Machine-learning estimates for materials that may not exist

[ML-DFT-r2SCAN] Zr6Co3Cu2Si3Ni (Imma): shear modulus μ = 83 GPa
[ML-r²SCAN+rVV10 with HSE06 band edges] VS2/single-layer InSe junction (remark: this method failed a lab check): n-type Schottky barrier = 1.40 eV
[ML-r²SCAN+rVV10] amorphous Nb0.51Si0.49O1.06N0.8 (remark: a learned potential made the glass): Young modulus = 124 GPa
[ML-r²SCAN+rVV10] amorphous Si75Al19B6 oxynitride with 10% N (remark: a learned potential made the glass): Young modulus = 84 GPa
[ML-r²SCAN+rVV10] SnSiTe2 (#6): predicted band gap = 0.00 eV
[ML-HSE06 on a learned potential's paths] Sn2GeS4 (#14), germanium hopping between interstitial positions, ion charge: 1, path: the easiest: diffusion energy barrier = 0.61 eV
[ML-DFT-r2SCAN] amorphous Ga82P18 (remark: a learned potential made the glass): material density = 5.38 g/cm^3
[ML-r²SCAN+rVV10 with HSE06 band edges] Fm-3m PbSe(100) with a C2/c Ta2O5(111) overlayer: valence band lineup (Ta2O5 measured from PbSe) = -3.41 eV
[ML-r²SCAN+rVV10] Fm-3m NaF(100)/I-4 ZnGa2S4(100) interface (remark: this method failed a lab check): separation work = 0.12 J m-2
[ML-r²SCAN+rVV10] InSb3AsS7 (#72): heat of formation = -0.27 eV/atom
[ML-r²SCAN with HSE06 band edges] Sn2ZnSiS4 (Pc), N on S's site, in the growth that favours it most (remark: further charges may be stable): formation energy for EF in the middle of the band gap = 1.74 eV
[ML-r²SCAN+rVV10] Ti(0001) on Re-ended ReB2(0001) (rhenium diboride structure) (remark: this method failed a lab check): ideal work of separation (W_sep) = 5.70 J m-2
[ML-DFT-HSE06] GeSb6S10 (#166): predicted band gap = 0.76 eV
[ML-RPBE] Cs3Pd6Se8 (Amm2), (100) surface: DFT-RPBE adsorption energy E_ads of S = 0.58 eV
[ML-DFT-r2SCAN] CeTh3O8 (#217) (remark: without LO-TO splitting): highest optical phonon frequency at Γ = 554 cm^-1
[ML-HSE06+SOC] AlGaN (Al content 18.75%)/InGaN (In content 6.25%) interface, coherently strained to (0001)-oriented Al0.6875Ga0.3125N (remark: this method failed a lab check): valence band lineup (Al0.1875Ga0.8125N measured from In0.0625Ga0.9375N) = -0.27 eV